Approximate values: calculated results with some random noise added.

For Hf on Al's site next to Si on Al's site in alpha-Al2O3 (R-3c), the approximate HSE metastable transition level above valence band (+1/0) is 4.65 eV.
Our approximate r²SCAN estimate of the metastable transition level above valence band (-1/-2) for interstitial H next to interstitial H in Cu2O (Pn-3m) (remark: the host may rearrange around H_i–H_i(-2)) is 1.5 eV.
As for a pair made of a Te vacancy defect and Cl substituting for Te (VTe–ClTe) in ZnTe (zinc telluride) (F-43m, cubic) (remark: the host may rearrange around Cl_Te–v_Te(+1); Cl_Te–v_Te(0) can rearrange into a lower defect; the host may rearrange around Cl_Te–v_Te(0)), the metastable transition level above valence band (+1/0) with approximate r²SCAN comes out at 1.47 eV.
Entry for a pair made of Sc substituting for Zr and C substituting for O (ScZr–CO) in monoclinic zirconium oxide: approximate HSE metastable transition level above valence band (+5/+4) = 3.72 eV.
The approximate r²SCAN functional places the metastable transition level above valence band (-1/-2) for a pair made of Mg substituting for Si and B substituting for Si (MgSi–BSi) in β-trisilicon tetranitride at about 1.18 eV.
Applied to a pair made of a H interstitial defect and N substituting for O (H<sub>i</sub>–N<sub>O</sub>) in rutile germanium oxide (P4<sub>2</sub>/mnm, tetragonal) (remark: N_O–H_i(+4) may not be converged), approximate HSE gives the metastable transition level above valence band (+4/+3) as about 0.54 eV.
For the metastable transition level above valence band (+2/+1) of a tellurium divacancy (VTe–VTe) in zinc-blende cadmium(II) telluride (F-43m, cubic), approximate r²SCAN yields about 1.0 eV.
The approximate HSE result for the metastable transition level above valence band (+1/0) of In on Zn's site next to a vacancy of Se in zinc-blende ZnSe (F-43m) is about 2.27 eV.
The approximate HSE data give the metastable transition level above valence band (0/-1) for a pair made of P substituting for Si and C substituting for N (PSi–CN) in β-trisilicon tetranitride as 5.42 eV.
The approximate HSE metastable transition level above valence band (+1/0) for a pair made of a H interstitial defect and P substituting for Si (H<sub>i</sub>–P<sub>Si</sub>) in zinc-blende Si<sub>0.5</sub>Ge<sub>0.5</sub> (ordered alloy) is 0.47 eV.
If you need the metastable transition level above valence band (0/-1) for a pair made of an Al vacancy defect and F substituting for O (VAl–FO) in rhombohedral perovskite lanthanum aluminum oxide (remark: the host may rearrange around F_O–v_Al(0)), approximate r²SCAN gives about 0.0 eV.
